According to ML-r2SCAN+rVV10, Si0.67Ga0.33O1.835 glass (remark: a learned potential made the glass) has an E_form of -2.6 eV atom⁻¹.

At the ML-HSE level, Ge17Se65Si18 glass (remark: a learned potential made the glass) shows a predicted bandgap without tail states of 2.5 eV.

According to ML-r2SCAN+rVV10, Ge32Se56W12 glass (remark: a learned potential made the glass) has an elastic modulus (E) of 27 GPa.

According to ML-r²SCAN, KSnNb2Al (I-4m2) has an unscreened plasma frequency of 3.0 eV.

At the ML-r²SCAN level, H dissolved in Mo at 450 K shows a Gibbs free energy of grain boundary segregation of -0.9 eV.

At the ML model of a dielectric-dependent hybrid+SOC level, SrZr0.25Hf0.75O3/CaSnO3, strained to Sr0.5Pb0.5HfO3 (001) (remark: this method failed a lab check) shows a valence band offset ΔE_v (positive if lower in CaSnO3) of 0.1 eV.

According to ML-HSE06+SOC, InAs/In0.0625Ga0.9375As0.75Sb0.25, strained to In0.3125Al0.6875As0.4375Sb0.5625 (001) (remark: this method failed a lab check) has a valence band offset ΔE_v (positive if lower in In0.0625Ga0.9375As0.75Sb0.25) of -0.4 eV.

At the ML-r2SCAN+rVV10 level, the (001) surface of CuCa6N (C2/m) shows a workfunction of 3.0 eV.

According to ML-r²SCAN, BiZnF5 (P21/c) has an electron band mass of 1.0 m_0.

At the ML-HSE level, Ir2BiTe3 (P-3m1) shows a predicted band gap E_g of 0.0 eV.

At the ML-HSE level, amorphous Si60Rh40 oxynitride with 16% N (remark: a learned potential made the glass) shows a predicted electronic band gap taking tail states into account of 3.5 eV.

At the ML-HSE06 on a learned potential's paths level, interstitial Al (Al_i) diffusion in InAl2P3 (R-3) (ion charge: 3, path: the easiest) shows a migration energy of 1.4 eV.

According to ML-HSE06+SOC, In0.75Ga0.25As0.4375Sb0.5625/Al0.875Ga0.125Sb on GaSb(001) (remark: this method failed a lab check) has a conduction band offset ΔE_c (positive if lower in In0.75Ga0.25As0.4375Sb0.5625) of 1.0 eV.

According to ML-r2SCAN+rVV10 with HSE06 band edges, a Tl(0001)/corundum-structured Al2O3(01−12) stack has an electron Schottky barrier of 3.7 eV.

According to ML-r2SCAN+rVV10, P-43m Cu3VS4(110) on I-42d AgAlTe2(110) (remark: this method failed a lab check) has an ideal work of separation (W_sep) of 0.7 J/m2.

According to ML-r²SCAN, Ni2Y2Ge (C2/c) has a bulk elastic modulus of 100 GPa.

At the ML-r²SCAN level, Nb3Zr2TeAs5 (P-3m1) shows a ρ(300 K) of 83 micro-ohm cm.

At the ML-r2SCAN+rVV10 level, TaNi2(110) [I4/mmm] on top of CdTe(110) [F-43m] (remark: this method failed a lab check) shows an ideal work of separation (W_sep) of 1.7 J/m2.

According to ML-r2SCAN+rVV10 with HSE06 band edges, a Pt2Si(101) [I4/mmm]/CuGaTe2(110) [I-42d] Schottky contact (remark: this method failed a lab check) has an electron Schottky barrier of 0.8 eV.

At the ML model of a dielectric-dependent hybrid+SOC level, Ba0.5Ca0.5HfO3/K0.5Ag0.5SbO3, strained to CaZr0.75Ti0.25O3 (001) (remark: this method failed a lab check) shows a conduction band offset ΔE_c (positive if lower in Ba0.5Ca0.5HfO3) of -3.8 eV.

At the ML-r²SCAN level, In2Au4MgBa (Immm) shows a bulk elastic modulus of 65 GPa.

According to ML-r2SCAN+rVV10 with HSE06 band edges, ML α-In2Se3 (tetrahedral In down)/IrO2(110) (remark: this method failed a lab check) has an electron Schottky barrier of 0.7 eV.

At the ML-r²SCAN level, Bi2TeO6 (P4_2/mnm) shows a predicted band gap E_g of 2.0 eV.

At the ML-HSE06+SOC level, InP/Hg0.3125Zn0.5Mg0.1875S0.5625Te0.4375, strained to In0.81Al0.19As (001) (remark: this method failed a lab check) shows a conduction band offset ΔE_c (positive if lower in InP) of 0.1 eV.

At the ML-r²SCAN level, AlGa3Si6O18 (P21) (at 300 K) shows a κ_L (isotopically pure) of 6 W/mK.

At the ML-GGA-PBEsol level, SnHf4PN2 (P-6m2) shows an E_form of -1.3 eV atom⁻¹.

According to ML-r²SCAN, the (114) surface of InScAg2Te4 (I-4) has a surface energy σ of 0.3 J/m2.

At the ML-r²SCAN level, SnInPd3S2 (C2/m) shows a bulk elastic modulus of 73 GPa.

At the ML-r²SCAN level, the (100) surface of CoTaB2 (Pnma) shows a workfunction of 4.3 eV.

At the ML-r²SCAN level, VRh on H-terminated diamond(001) shows an interfacial energy per unit area (γ_int) of 2.4 J/m2.

At the ML model of a learned potential level, amorphous As71Sc25Ti4 oxynitride with 37% N shows a ρ of 4.2 g/cc.

According to ML-r²SCAN, NaTa3O8 (P-3) has an isotopically pure average lattice thermal conductivity at 300 K (r2SCAN, BTE) of 2.9 W/mK.